Estimated by a model fitted to DFT

ML-estimated HSE06 run on HfZrO4 (Pc), Si on the Hf site beside a F_O substitution, an ordered alloy (remark: shallow levels aren't counted) finished: E(-1/-3) − E_VBM = 5.24 eV